Estimates, from a fitted model

Columns: ML-estimated formation enthalpy [eV per atom]; ML-estimated Debye temperature Θ_D [K]; ML-estimated volume per atom [Å³]
NbH₄ -0.04 446 7.0
SrH₂O₂ -2.01 337 12.0
Pd₅Sb₃ (space group P6₃/mcm, no. 193) -0.51 195 17.7
Pb₃Al₉Sm₄Ca₂₄ -0.38 250 32
HgTl₂As₂F₁₄ -2.09 153 15.8
Hg₂SeS₄ -0.16 161 25
GeCl₃ -1.03 144 29
NaGaAs2O7 -1.77 449 11.9